At the ML-PBEsol level, NaCr6Te6Au (C2) shows an elastic shear modulus of 16.0 GPa. According to ML-PBEsol, HfZr3N2 (P-3m1) has an elastic shear modulus of 74 GPa.